Approximate values: calculated results with some random noise added.

Method: approximate r2SCAN (VASP, relaxed); property: segregation energy with respect to a bulk site; structure: the carbon impurity in an open-volume site of an amorphous Ti₀.₃₃Si₀.₆₇ contact film on silicon (site 2, empty coordination shell, sample 3); value: about -0.85 eV.
In this work, the pair binding energy for (Fᵢ-Fᵢ)²⁻ from Fᵢ⁻ + Fᵢ⁻ (positive means attraction) for interstitial F next to interstitial F in monoclinic ZrO2 (P21/c) (remark: F_i can rearrange into a lower defect) at the approximate PBE0 level is about -0.43 eV.
The approximate r2SCAN with HSE06 band edges result for the hole injection barrier of a Nb₃Pt/diamond(001) Schottky junction (remark: this method failed its lab check) is about 1.5 eV.
For the segregation energy with respect to a bulk site of Se for Si in the film (site 1, with 2 Ti and 2 Si as neighbours) at a contact of amorphous Ti0.50Si0.50 on Si, wide sample 9, approximate HSE06 (VASP, unrelaxed) yields about -2.1 eV.
In the approximate r2SCAN meta-GGA description of Na as an interstitial at the interface of Si0.5Ge0.5 on Si(001) (1.69×10¹⁴ per cm²) (remark: the alloy is an ordered stand-in), the interface segregation energy E_seg with respect to bulk Si is about -0.24 eV.
For rhombohedral RbPrSe₂(101̄4)/cubic AlP(110), approximate r2SCAN+rVV10 gives the work of separation (WoS) as about 0.1 J m⁻².
